The numbers that follow are not calculations or measurements: all are machine-learned estimates of what the specified method would give. Some random noise has been added.

For a system consisting of Bi on a host lattice site at the Ca/Si(110) interface (remark: an idealized interface), the estimated r2SCAN interfacial dopant segregation energy is -1.9 eV.
Estimated r2SCAN+rVV10 work of separation (relaxed, with the impurity staying on whichever surface gives the lower energy) for the In(101)/zircon-type ScPO4(100) boundary decorated with C at 0.38 monolayer coverage (remark: this method failed a lab check: a work of adhesion's change between two substrates): about 0.4 J/m2.
Based on estimated HSE06, the complex binding energy (sum of the two neutral formation energies minus that of the neutral pair) for fluorite CaF2 with substitutional W on the Ca site sitting right next to an extra Mn atom between lattice sites is estimated at about 2.99 eV.
We report the estimated r2SCAN interfacial dopant segregation energy for one Al atom in place of a host Si atom at the interface between WGe2 and Si(111) (remark: an idealized interface) as -1.5 eV.
Evaluating the neutral complex binding energy for Te occupying one As site directly beside interstitial Mn in zinc-blende BAs with estimated HSE06 gives 0.0 eV.
The estimated HSE06 data give the binding energy (separated minus paired, all defects neutral) for a defect pair in InGaZnO4 with a single Sc interstitial next to Cr on the Zn sublattice as about -0.89 eV.
For reference, the estimated HSE06 binding energy (separated minus paired, all defects neutral) for the 1NN complex of the Sn-on-Ge substitution with P on a host lattice site in germanium is 0.2 eV.
